Crystal, Symmetry, System, Functional, Remark, Result
Ba2 O1 Pd4 Ru3, P-4m2, -, ML-r²SCAN, -, imaginary part of the dielectric constant due to interband transitions at 1 eV 30.6
S8 Sc6 Sn3 Te4, P63/m, -, ML-r²SCAN+rVV10 shifted to the HSE06 gap, -, long-wavelength index of refraction 3.32
La1 Rh1 Sn5, P4/mmm, -, ML-r²SCAN, -, figure of merit ρ_0λ 18.5 ×10⁻¹⁶ Ω m²
rhombohedral Sb2Te3(0001)/trigonal SiO2(10-10) junction, -, -, ML-r²SCAN+rVV10 with HSE06 band edges, -, conduction band discontinuity ΔE_c (positive if higher in Sb2Te3) -3.61 eV
SrIn2P2, P63/mmc, "S on P's site, in the growth that favours it most", ML-r²SCAN+rVV10 with HSE06 band edges, further charges may be stable, "E_f(q = -1, E_F = E_VBM) 2.86 eV"
Sr3Al3In3Si2Se18, P4/nbm, at 300 K, ML-r²SCAN+rVV10, -, ω at 50% κ_ph accumulation 24.8 cm-1
O24 P6 V5 Y1, P1, -, ML-r²SCAN+U, -, universal anisotropy index A^U 0.67
O4 Si1 V2, Imma, -, ML-r²SCAN+U, -, C44 99.8 GPa